# Learned estimates of DFT results for possibly hypothetical materials

With ML-DFT-r2SCAN, we obtain for orthorhombic Hf10Te2S3N5 [Immm, no. 71] an electron-phonon resistivity at 300 K of 65 μΩ·cm. With ML-DFT-r2SCAN, we obtain for orthorhombic SrLaRh2O6 [Pmn21, no. 31] a predicted E_gap of 0.00 eV. With ML-r2SCAN with HSE06 band edges, we obtain for La3Sn7 on Cd2SeTe(001) (remark: this method failed a lab check) a φ_Bn of -0.37 eV. With an ML model of a learned potential, we obtain for a-SiO2-TiO2-La2O3 (molar ratio 68:30.5:1.5) a density of 2.67 g/cm3.